Properties predicted by machine learning for known or invented materials (not simulated directly)

ML-r²SCAN run on Mg2SiSe4 (P1) finished: static dielectric constant = 7.8
ML-PBEsol+U run on CoFe₂V₃(PO₄)₆ (P1, No. 1) finished: static dielectric constant = 12.2
ML-r²SCAN run on MgHf₂O₅ (Cc, No. 9) finished: static dielectric constant = 16.3
ML-r²SCAN run on P₃N₅ (C2/c, No. 15) finished: static dielectric constant = 8.5
ML-r²SCAN run on monoclinic Eu₂O₃ finished: static dielectric constant = 21.3
ML-r²SCAN run on TlLaO₃ (P6₃cm, No. 185) finished: static dielectric constant = 16.6
ML-r²SCAN run on CsRb2NpO5 (Immm) finished: static dielectric constant = 10.7
ML-r2SCAN and r2SCAN+rVV10 run on Ge₂TeS₃ (Cm, No. 8) finished: static dielectric constant = 7.0
ML-r2SCAN+rVV10 run on Cs₆BaSe₄ (P6₃mc, No. 186) finished: static dielectric constant = 7.6
ML-HSE run on Ta₂Al₃Bi₅O₁₇ (Pm3̄m, No. 221) finished: static dielectric constant = 92
ML-r²SCAN run on Ba₂Ca₂TiGeO₉ (P1, No. 1) finished: static dielectric constant = 15.7
ML-r2SCAN+rVV10 run on LiHoMgSc2Se6 (R-3m) finished: static dielectric constant = 18.8
ML-r²SCAN run on N2O5 (Cc) finished: static dielectric constant = 4.39
ML-r2SCAN and r2SCAN+rVV10 run on HgZnSn₂P₄ (Ccce, No. 68) finished: static dielectric constant = 15.8
ML-r2SCAN+rVV10 run on Ba₇In₆C₂O₂₀ (Cmc2₁, No. 36) finished: static dielectric constant = 15.7
ML-r²SCAN run on Nd3NSe3 (Cc) finished: static dielectric constant = 21.1
ML-r2SCAN and r2SCAN+rVV10 run on La₄P₂Te₃ (C2/c, No. 15) finished: static dielectric constant = 21.1
ML-r²SCAN run on LaBiF₆ (Amm2, No. 38) finished: static dielectric constant = 22.8
ML-r²SCAN run on SrCu₂O₃ (I4₁/amd, No. 141) finished: static dielectric constant = 11.7
ML-r²SCAN run on Cs6Be2Ni3H18Ru (P-1) finished: static dielectric constant = 7.4
ML-r2SCAN and r2SCAN+rVV10 run on Mg₂TiCN₄ (Cm, No. 8) finished: static dielectric constant = 19.7
ML-r2SCAN+U, with HSE06's ε∞ run on EuCoO3 (Pnma) finished: static dielectric constant = 18.6
ML-r²SCAN run on NaMnAs (P4/nmm, No. 129) finished: static dielectric constant = 12.8
ML-r2SCANh run on InCoN₂ (I4̄2d, No. 122) finished: static dielectric constant = 18.2
ML-r2SCAN0 run on Zn₂Si₅O₁₂ (P2₁, No. 4) finished: static dielectric constant = 4.46
ML-r²SCAN run on Ba₆Hf₃Ge₃Te₂O₂₂ (C2/m, No. 12) finished: static dielectric constant = 28.9
ML-r²SCAN run on half-Heusler ErPdSb finished: static dielectric constant = 18.7
ML-r2SCAN and r2SCAN+rVV10 run on LuAsS₄ (P2₁/c, No. 14) finished: static dielectric constant = 8.6
ML-r²SCAN run on Sr₂TiOF₆ (Cc, No. 9) finished: static dielectric constant = 11.6
ML-r2SCAN+U and HSE06 run on NiCoP4O12 (C2/c) finished: static dielectric constant = 5.63
ML-r²SCAN run on AgAl(SO₄)₂ (C2/m, No. 12) finished: static dielectric constant = 7.3
ML-r²SCAN run on Rb₂GeW₃O₁₂ (C2, No. 5) finished: static dielectric constant = 20.4